Estimates for ideal, clean interfaces

Q: What does ML-r2SCAN+rVV10 give for tetragonal HfH₂ (101) with a tetragonal Ni₃P (110) overlayer?
A: The interface separation energy is 2.89 J m⁻².

Task: estimate the ML-r2SCAN+rVV10 result for B1 MgO (100) with a L12 Ni₃Si (110) overlayer (remark: this method failed a lab check: work of separation).
Answer: interface separation energy 1.57 J m⁻²

Q: What does ML-r2SCAN+rVV10 give for orthorhombic ScGe (111) with an orthorhombic NiSi (001) overlayer?
A: The interface separation energy is 2.55 J m⁻².

Task: estimate the ML-r2SCAN+rVV10 result for tetragonal Mn₃Ga (001) with a cubic ScS (100) overlayer.
Answer: interface separation energy 2.15 J m⁻²

Task: estimate the ML-r2SCAN+rVV10 result for rhombohedral CuRhO₂ (011̄2) with a cubic TaN (100) overlayer (remark: this method failed a lab check: work of separation).
Answer: interface separation energy 2.93 J m⁻²

Task: estimate the ML-r2SCAN+rVV10 result for tetragonal YPO₄ (110) with a cubic ScAl₃ (111) overlayer (remark: this method failed a lab check: work of separation).
Answer: interface separation energy 1.11 J m⁻²

Q: What does ML-r2SCAN+rVV10 give for hexagonal Ru (101̄1) with a hexagonal Sr (101̄1) overlayer?
A: The interface separation energy is 2.37 J m⁻².

Task: estimate the ML-r2SCAN+rVV10 result for CdI2-type PdTe₂ (0001) with a cubic FeRh (100) overlayer.
Answer: interface separation energy 2.44 J m⁻²